These calculated values have been blurred a little, so none is exact

## monoclinic HfO2 in P21/c, Al on Hf's site next to Ta on Hf's site
approximate HSE06 hybrid DFT results
transition level ε(1-/2-) measured from the VBM: 5.26 eV